Surrogate-model predictions

According to estimated r²SCAN+rVV10, Ga(010)/Na2O(111) (remark: this method failed a lab check: a work of adhesion's change between two substrates) has a work of separation of 0.7 J/m².